Surrogate-model predictions

Q: What does ML-estimated r2SCAN+rVV10 give for TiAl(101)/Mo-terminated rhombohedral MoB2-type MoB₂(0001) (remark: this method has passed no lab check, and failed one on pairs that react)?
A: The work of separation (WoS) is 4.27 J/m2.

Q: What does ML-estimated r2SCAN+rVV10 give for ZrW₂(100) on a HfB₂(112̄0) substrate?
A: The work of interfacial separation is 5.64 J/m2.

Task: estimate the ML-estimated r2SCAN+rVV10 result for P63/mmc ScTe(10-10) on Cmcm YGe(001).
Answer: work of interfacial separation 0.71 J/m2

Q: What does ML-estimated r2SCAN+rVV10 give for ScPd₃(110) on a Cr₃C₂(001) substrate?
A: The work of interfacial separation is 3.61 J/m2.